Crystal & Symmetry & Theory & Remark & ω$_{max}$(Γ) [cm-1] \\
\hline
Ba$_2$Hf$_7$O$_{16}$ & R$\bar{3}$ & ML-DFT-HSE06 & without LO-TO splitting & 792 \\
Na$_2$CdSiO$_4$ & I$\bar{4}$ & ML-DFT-r2SCAN & without LO-TO splitting & 897 \\
Bi$_2$RuN$_6$ & P4$_2$/mnm & ML-DFT-r2SCAN & without LO-TO splitting & 1447 \\
K$_2$Cr$_2$S$_7$ & C2/c & ML-DFT-r2SCAN & without LO-TO splitting & 524 \\